# Estimates from a network trained on simulations for materials that may not exist (not calculations)

Formula & Symmetry & Theory & Im(ε) at 633 nm \\
\hline
CaIrInGe (calcium iridium indium germanide) & R3m, no. 160 & ML-r2SCAN & 13.8 \\
Ru-Rh-Pd compound RuRhPd2 & R3m, no. 160 & ML-r2SCAN & 29.8 \\